compound & functional & remark & work of separation [J/m²] \\
\hline
F-43m ScPdSb(100) on Fm-3m LuN(100) & ML-r2SCAN+rVV10 & this method failed a lab check & 1.14 \\
Im-3m Mo(110) on P63/mmc PtSn(10-11) & ML-r2SCAN+rVV10 & this method failed a lab check & 3.63 \\
Ti3AlC2(0001) on AlSb(100) & ML-r2SCAN+rVV10 & this method failed a lab check & 2.95 \\
ScPtSb(110) on Bi12SnO20(110) (I23) & ML-r2SCAN+rVV10 & this method failed a lab check & 1.49 \\